Machine-learning estimates, not calculations

## cubic LaRh2 (111)/cubic LuMg (111)
ML-estimated r²SCAN+rVV10 results
ideal work of separation: 3.5 J/m²

## Pm-3m BaMoO3(111) on P4/nmm BiOI(001)
ML-estimated r²SCAN+rVV10 results
remark: this method failed a lab check: work of separation
ideal work of separation: 1.07 J/m²

## tetragonal YB4 (001)/cubic FeCo (110)
ML-estimated r²SCAN+rVV10 results
ideal work of separation: 3.42 J/m²

## orthorhombic CoB (001)/6H SiC (0001)A
ML-estimated r²SCAN+rVV10 results
remark: this method failed a lab check: work of separation
ideal work of separation: 5.41 J/m²

## fcc Au (111)/hexagonal LaBr3 (10-10)
ML-estimated r²SCAN+rVV10 results
remark: this method failed a lab check: work of separation
ideal work of separation: 0.39 J/m²

## C2/m SrBi2O4(100) on P2/c ScTaO4(110)
ML-estimated r²SCAN+rVV10 results
ideal work of separation: 0.48 J/m²

## Cmcm ScSi(010) on P63mc GaN(10-10)
ML-estimated r²SCAN+rVV10 results
remark: this method failed a lab check: work of separation
ideal work of separation: 2.03 J/m²

## bcc Nb (110)/rhombohedral RbDyO2 (10-11)
ML-estimated r²SCAN+rVV10 results
remark: this method failed a lab check: work of separation
ideal work of separation: 1.27 J/m²

## R-3m LiPb(01-12) on P6/mmm NbAu2(10-11)
ML-estimated r²SCAN+rVV10 results
ideal work of separation: 1.98 J/m²

## hexagonal Sc2O2S (0001)/rhombohedral B6P (10-11)
ML-estimated r²SCAN+rVV10 results
ideal work of separation: 1.73 J/m²

## Ce (111) on top of Ta-ended TaB2 (0001) (aluminium diboride type)
ML-estimated r²SCAN+rVV10 results
remark: this method has passed no lab check, and failed one on pairs that react
ideal work of separation: 3.64 J/m²

## fcc Ag (110)/hexagonal CdS (10-10)
ML-estimated r²SCAN+rVV10 results
remark: this method failed a lab check: work of separation
ideal work of separation: 1.01 J/m²

## cubic YPd3 (110)/tetragonal CuInS2 (103)
ML-estimated r²SCAN+rVV10 results
remark: this method failed a lab check: work of separation
ideal work of separation: 2.23 J/m²

## Pnma K2SO4(100) on P-3m1 Pr2O3(0001)
ML-estimated r²SCAN+rVV10 results
ideal work of separation: 0.49 J/m²

## Fm-3m Pd(111) on Pm-3m LuPd(110)
ML-estimated r²SCAN+rVV10 results
ideal work of separation: 4.33 J/m²

## Mo (110) on top of MoSi-ended Mo3Si (001) (A15 type)
ML-estimated r²SCAN+rVV10 results
remark: this method has passed no lab check, and failed one on pairs that react
ideal work of separation: 4.85 J/m²

## Td-WTe2 (001)/cubic HfRu (110)
ML-estimated r²SCAN+rVV10 results
ideal work of separation: 1.62 J/m²

## CsCl-type SmRh (111)/tetragonal NaMgAs (101)
ML-estimated r²SCAN+rVV10 results
remark: this method failed a lab check: work of separation
ideal work of separation: 1.46 J/m²

## L12 ThRh3 (111)/hexagonal TaSi2 (0001)
ML-estimated r²SCAN+rVV10 results
ideal work of separation: 4.34 J/m²

## Rh (001) on top of N-ended TaN (0001) (tungsten carbide structure)
ML-estimated r²SCAN+rVV10 results
remark: this method has passed no lab check, and failed one on pairs that react
ideal work of separation: 3.75 J/m²

## Pa-3 PdSb2(111) on P63/mmc Hf3Al3C5(0001)
ML-estimated r²SCAN+rVV10 results
ideal work of separation: 2.82 J/m²

## Sc (0001) on top of TaB (111) (CrB type)
ML-estimated r²SCAN+rVV10 results
remark: this method has passed no lab check, and failed one on pairs that react
ideal work of separation: 4.12 J/m²

## A15 Cr3Si (111)/tetragonal TaP (101)
ML-estimated r²SCAN+rVV10 results
ideal work of separation: 4.37 J/m²

## hexagonal MgB2 (10-10)/CrB-type TaB (111)
ML-estimated r²SCAN+rVV10 results
ideal work of separation: 4.73 J/m²

## P-3m1 CaI2(0001) on Pm-3m SrTiO3(110)
ML-estimated r²SCAN+rVV10 results
ideal work of separation: 0.27 J/m²

## AlB2-type YSi2 (10-11)/MAX-phase Ti2GaN (0001)
ML-estimated r²SCAN+rVV10 results
ideal work of separation: 3.7 J/m²

## CuZn (110) on top of Li3PO4 (110) (lithiophosphate type)
ML-estimated r²SCAN+rVV10 results
remark: this method failed a lab check: a work of adhesion's change between two substrates
ideal work of separation: 0.48 J/m²

## Pnma PtSi(101) on I4/mmm In(101)
ML-estimated r²SCAN+rVV10 results
ideal work of separation: 1.85 J/m²

## tetragonal TiAlN2 (001) [rock salt (100)]/cubic YPd3 (111)
ML-estimated r²SCAN+rVV10 results
ideal work of separation: 2.42 J/m²

## Fm-3m Pb(100) on R-3m Sr2NBr(10-14)
ML-estimated r²SCAN+rVV10 results
remark: this method failed a lab check: work of separation
ideal work of separation: 0.68 J/m²

## Pm-3m SrZrO3(110) on P41212 SiO2(100)
ML-estimated r²SCAN+rVV10 results
ideal work of separation: 2.73 J/m²

## cubic Li2Te (110)/paraelectric BaAl2O4 (0001)
ML-estimated r²SCAN+rVV10 results
ideal work of separation: 1.11 J/m²